Surrogate-model predictions

When DyH2 (111) [Fm-3m]/SrCl2 (111) [Fm-3m] is calculated with surrogate r2SCAN+rVV10 (remark: this method failed a lab check: work of separation), the interface separation energy is 0.31 J m-2.
When Ti2AlC (0001) [P63/mmc]/YPt2 (111) [Fd-3m] is calculated with surrogate r2SCAN+rVV10, the interface separation energy is 4.86 J m-2.